Estimated by a model fitted to DFT

Task: estimate the ML-HSE06 result for the F_i defect in the first coordination shell of a single Sb atom replacing Si in alpha-quartz SiO2 (P3221) (remark: shallow levels aren't counted).
Answer: energy of the 0/-2 transition above the valence band top 5.91 eV

Q: What does surrogate HSE06 give for a single As atom replacing In and a single H interstitial on neighbouring sites in zinc-blende InP (F-43m)?
A: The binding energy associated with As_In(0) + H_i(+1) → As_In–H_i(+1) is 1.25 eV.